Crystal, Symmetry, Case, Method, Em [eV]
TlCuPaS3, Cmcm, "Vac_Cu migration, ion charge: 1, path: the easiest", ML-HSE06 on a learned potential's paths, 1.1
Ba2ZnUO6, Fm-3m, "Zn interstitial migration, ion charge: 2, path: the easiest", ML-r2SCAN on a learned potential's paths, 0.4
Y5GeS4, I4/m, "Vac_S migration, path: the easiest", ML-r2SCAN on a learned potential's paths, 2.7
Zn3Fe4Ni4Ir4Rh, Imm2, "Ni interstitial migration, path: the easiest", ML-r2SCAN on a learned potential's paths, 0.5